ML-r2SCAN gives Bi₂GaInBaCs₆Sb₄ (P3, no. 143) a shear modulus of 5 GPa.